Properties predicted by machine learning for possibly hypothetical materials (not first-principles results):

Compound & Symmetry & System & Functional & Result \\
\hline
Mo₃NbN₂ & P4mm & neutral N vacancy, N-rich & ML-r2SCAN & ΔEf 2.0 eV \\
TmCuO2 & P2/c & - & ML-HSE06 & ΔHf -2.5 eV atom⁻¹ \\